Properties predicted by machine learning for real and hypothetical materials (not first-principles results):

[ML-r2SCAN+rVV10] R-3 CaPdF6(01-12) on I-42m Cu2CdSnS4(001): interface dipole (ID) = 1.60 eV
[ML-r2SCAN+rVV10] film of Pm-3n V3Ge(100) on R3m Sb2TeSe2(0001): interface dipole (ID) = -0.58 eV
[ML-r2SCAN+rVV10] film of Fm-3m Al(111) on P-1 Te3SeO8(001): interface dipole (ID) = 0.07 eV
[ML-r2SCAN+rVV10] film of Fm-3m TaN(100) on R-3m GeSb2Te4(0001): interface dipole (ID) = -1.10 eV
[ML-r2SCAN+rVV10] film of I4/mcm KN3(100) on Fd-3m Si(100): interface dipole (ID) = -2.19 eV
[ML-r2SCAN+rVV10] film of Pnma SrSnO3(001) on Pmc21 ScAlN2(110) [wurtzite (10-10)]: interface dipole (ID) = 0.35 eV
[ML-r2SCAN+rVV10] film of Fm-3m K2SiF6(111) on P3221 SiO2(01-11), coincidence cell 2: interface dipole (ID) = -1.25 eV
[ML-r2SCAN+rVV10] R-3m MgB9N(0001) on P-6m2 GaSe(0001): interface dipole (ID) = 0.33 eV
[ML-r2SCAN+rVV10] film of I4/mmm WSi2(001) on P-4m2 CdZnTe2(100) [zincblende (110)]: interface dipole (ID) = 0.19 eV
[ML-r2SCAN+rVV10] film of C2/c SrSiO3(11-1) on Pm-3m ScF3(110): interface dipole (ID) = -2.34 eV
[ML-r2SCAN+rVV10] film of P21/m HfS3(001) on Fm-3m RaF2(111): interface dipole (ID) = -0.08 eV
[ML-r2SCAN+rVV10] film of Ia-3 Lu2O3(100) on Ia-3 Ho2O3(100): interface dipole (ID) = 0.17 eV